Estimated by a model fitted to DFT

CdF2(110) covered by Ga(010) | ML-predicted r2SCAN+rVV10 (remark: this method failed a lab check: a work of adhesion's change between two substrates) | work of interfacial separation per unit area 1.12 J/m2
YB2(10−11) covered by Li(110) | ML-predicted r2SCAN+rVV10 (remark: this method has passed no lab check, and failed one on pairs that react) | work of interfacial separation per unit area 1.69 J/m2